Note: every value here is a machine-learned estimate of the named method's result; none was calculated or measured. Some random noise has been added.

The value we adopt for the ML-DFT-r2SCAN relaxed adhesion energy (work per area to split the interface, minimized over which surface keeps the impurity) of In(101)/LiNbO3(11-20) with 11.0 atoms/nm² of boron between film and substrate (remark: not checked against measurements) is 0.68 J m-2.
Result for a C interstitial defect neighboring Au incorporated on the Sn sublattice in rutile stannic oxide (P4₂/mnm, No. 136), ML-DFT-HSE06 level, binding energy Eb for neutral defects (energy released on pairing): 3.3 eV.
For the work of adhesion (energy per area to part the interface into relaxed surfaces, leaving the impurity where the energy is lower) of the Cu(111)-on-Pd2Si(10-11) interface carrying 1/3 ML of oxygen (remark: not checked against measurements), ML-DFT-r2SCAN yields 1.4 J m-2.
Turning to the Be2V complex in diamond-cubic germanium after capturing the Na_i defect, the ML-DFT-HSE06 capture energy (drop in energy on adding one neutral interstitial to the neutral cluster) amounts to 2.9 eV.
The ML-DFT-r2SCAN functional places the relaxed work of separation for a layer of Au(111) on a substrate of Ti-terminated Ti2SC(0001) with a sheet density of 4.8e14 zirconium atoms per cm² sandwiched between them (remark: not checked against measurements) at 3.6 J m-2.
For the Be/Ge(111) interface with an extra platinum atom between lattice sites (remark: an idealized interface), the segregation energy expected from ML-DFT-r2SCAN is -0.7 eV.
For Al on Ge's site next to interstitial Nb in zinc-blende SiGe (F-43m, an ordered alloy), we find the ML-DFT-HSE06 binding energy (positive if they attract) (between neutral defects) to be about 1.54 eV.
With ML-r2SCAN+rVV10, the impurity-modified work of separation for the Sn(100)/Mo5Si3(101) junction incorporating 1.2e15 atoms/cm² of chlorine (remark: this method has passed no lab check, and failed one on pairs that react) is about 0.72 J m-2.
When a single carbon interstitial sitting between the Ir2Si film and the Ge(111) surface (remark: an idealized interface) is treated with ML-DFT-r2SCAN, the interface segregation energy (referenced to the dopant inside the semiconductor, negative if the best interface site attracts it) is about -2.0 eV.
As for a monovacancy with two Sn substituted in its first shell in diamond-cubic Ge (Fd-3m, #227) after capturing an extra tungsten atom between lattice sites, the interstitial trapping energy (energy before capture minus energy after, neutral charge states throughout) with ML-DFT-HSE06 comes out at about 2.4 eV.
In the case of Ir(111)/Al-terminated Ti3AlC2(0001) with oxygen at a coverage of 1/3 ML between film and substrate (remark: not checked against measurements), the separation energy per unit area (after relaxation, impurity kept on the side that minimizes the energy) from ML-DFT-r2SCAN is 3.8 J m-2.
Within ML-DFT-HSE06, the interstitial detachment energy (cost of moving the added interstitial far from the cluster, all species neutral) for an interstitial gold atom added to the dopant-decorated vacancy SV in diamond cubic Si (Fd-3m) comes to 5.0 eV.
ML-DFT-HSE06 puts the interstitial detachment energy (cost of moving the added interstitial far from the cluster, all species neutral) for the defect in α-germanium made by adding copper at an interstitial site to the vacancy-dopant cluster N2V at about 3.2 eV.
For the C<sub>i</sub>–Ti<sub>i</sub> center in rhombohedral lanthanum aluminum oxide, ML-DFT-HSE06 gives the binding energy (positive if they attract) (between neutral defects) as about 4.56 eV.
